# Values estimated by a neural network for materials that may not exist

ML-r2SCAN+rVV10 predicts that orthorhombic lanthanum thulium selenide (LaTmSe3) (Cmcm, No. 63) has a shear modulus of 33 GPa.